Machine-learning estimates, not calculations

With ML-estimated HSE06, we obtain for a Si_Zr substitution next to a Na atom at an interstitial site in monoclinic ZrO2 a neutral-state association energy of 1.29 eV.

Calculations on F on O's site next to interstitial Cl in cubic In2O3 with ML-estimated HSE06 yield a neutral binding energy of -0.25 eV.

Calculations on a nearest-neighbor pair of niobium substituting for hafnium and substitutional niobium on the hafnium sublattice in monoclinic HfO2 with surrogate HSE06 (remark: shallow levels aren't counted) yield a +1/0 thermodynamic level (from VBM) of 3.73 eV.

With estimated r2SCAN meta-GGA, we obtain for vacancy-mediated vanadium diffusion on the Si sublattice in 3C-SiC (1+ charge state) a migration barrier of 5.74 eV.